A fitted model's guesses for known or invented materials.

When amorphous Te-Ga-Se-Sb (21 at.% Ga, 17 at.% Se and 12 at.% Sb, balance Te) is calculated with ML-r2SCAN+rVV10 (remark: a learned potential made the glass), the energy of formation is -0.21 eV/atom.
When amorphous La-Sb-As-Se (26 at.% Sb, 21 at.% As and 13 at.% Se, balance La) is calculated with ML-r2SCAN+rVV10 (remark: a learned potential made the glass), the energy of formation is -1.17 eV/atom.
We ran ML-r2SCAN+rVV10 on amorphous zirconium aluminum oxide (Zr<sub>0.86</sub>Al<sub>0.14</sub>O<sub>1.93</sub>) (remark: a learned potential made the glass) and found that its energy of formation is -3.61 eV/atom.
When amorphous W-Zr (39 at.% Zr, balance W) is calculated with ML-DFT (r2SCAN) (remark: a learned potential made the glass), the energy of formation is 0.30 eV/atom.